| Crystal | Space group | Theory | Refractive index at long wavelengths |
|---|---|---|---|
| Hg₂GaTe₃I | P2₁ | ML-r2SCAN+rVV10 shifted to the HSE06 gap | 2.91 |
| Sr₃MgSb₂O₉ | Cc | ML-r2SCAN shifted to the HSE06 gap | 1.86 |
| C₂₈H₂₆Pd₂N₆Se₄ | P-1 | ML-r2SCAN+rVV10 shifted to the HSE06 gap | 2.02 |
| Sr2NdNbO6 | C2/m | ML-r2SCAN+U shifted to the HSE06 gap | 2.02 |